Output of a DFT surrogate for possibly hypothetical materials (not first-principles results)

a-Se$_{39}$As$_{37}$Ge$_{24}$ by ML-r²SCAN+rVV10 (remark: a learned potential made the glass) -> Young's modulus E 23.3 GPa
a-ZrO$_2$-Al$_2$O$_3$-GeO$_2$ (molar ratio 72.1:16.3:11.6) by ML-r²SCAN+rVV10 (remark: a learned potential made the glass) -> Young's modulus E 137 GPa
a-Y$_2$O$_3$-Ta$_2$O$_5$ (molar ratio 65:35) by ML-r²SCAN+rVV10 (remark: a learned potential made the glass) -> Young's modulus E 111 GPa
a-S$_{76}$Se$_{14}$Ge$_{10}$ by ML-r²SCAN+rVV10 (remark: a learned potential made the glass) -> Young's modulus E 10.6 GPa
B$_{25}$Co$_{50}$Hf$_{25}$ metallic glass by ML-r2SCAN (remark: a learned potential made the glass; the modulus is about 15% above a fully relaxed glass's) -> Young's modulus E 174 GPa
amorphous Al63Bi15La13Co9 oxide by ML-r²SCAN+rVV10 (remark: a learned potential made the glass) -> Young's modulus E 105 GPa
amorphous Al42Si30B28 oxynitride with 32% N by ML-r²SCAN+rVV10 (remark: a learned potential made the glass) -> Young's modulus E 129 GPa
a-Si$_{0.59}$B$_{0.41}$O$_{0.79}$N$_{0.67}$ by ML-r²SCAN+rVV10 (remark: a learned potential made the glass) -> Young's modulus E 110 GPa